A fitted model's guesses for known or invented materials:

| Formula | Symmetry | System | Functional | Remark | Result |
|---|---|---|---|---|---|
| Ga2Ti5C3 | R-3m, no. 166 | - | ML-DFT-r2SCAN | without LO-TO splitting | top optical phonon 673 cm-1 |
| Rh7Sn4B3 | P63/m | (10-10) surface | ML-DFT-r2SCAN | - | adsorption energy of NH3 by r2SCAN -0.87 eV |
| P43212 SiO2(001) on I23 Bi12GeO20(100), fit 2 | - | - | ML-r2SCAN+rVV10 | this method failed a lab check | work of separation 1.99 J/m² |
| TiPu2Pb3O9 | P3m1, no. 156 | - | ML-DFT-r2SCAN | - | static permittivity 68 |
| MgH2F4 | Fddd, no. 70 | temperature: 300 K | ML-DFT-r2SCAN | - | isotopically pure lattice thermal conductivity 4.3 W/(m K) |
| Al7ScN8 | Cm, no. 8 | (010) face | ML-DFT-r2SCAN | - | surface energy 2.20 J/m2 |
| ZnSiAsP | I2_12_12_1, no. 24 | Al_Zn | ML-r2SCAN with HSE06 band edges | further charges may be stable | transition level above valence band (+1/0) 1.76 eV |
| melt-quenched amorphous silicon sodium oxynitride (Na/(Si+Na) = 0.19, N/(N+O) = 0.45) | - | - | ML-r2SCAN with HSE06's shift | a learned potential made the glass; this method failed a lab check | estimated Tauc gap 5.12 eV |
| melt-quenched amorphous Al0.65Mg0.31Sc0.04O1.35 | - | - | ML-DFT-r2SCAN | a learned potential made the glass | formation energy -3.07 eV/atom |
| Zr2AlSe6 | P3m1, no. 156 | - | ML-r2SCAN+rVV10 | - | energy of formation -1.26 eV/atom |
| IrPd2Cu | Cmmm, no. 65 | - | ML-DFT-r2SCAN | - | energy of formation 0.02 eV/atom |
| Bi2Te2S in bilayer form | - | - | ML-r2SCAN+rVV10 | this method failed a lab check | work of separation 0.289 J/m² |
| InAlBa6As6 | Pnma, no. 62 | - | ML-r2SCAN+rVV10 | - | shear modulus 21.0 GPa |
| Na (110)/LaOBr (001) (matlockite structure) stack | - | - | ML-r2SCAN+rVV10 with HSE06 band edges | - | electron barrier 0.42 eV |
| Fe4ScGe6 | I-42m, no. 121 | (001) face | an ML model of the study of adsorption in HSE06+D4 (starting from r2SCAN's structures) | - | adsorption energy of H by HSE06+D4 -0.65 eV |
| In2TeS2 | R3m, no. 160 | V_S | ML-DD-RSH-CAM | further charges may be stable | transition level above valence band (+1/0) 1.03 eV |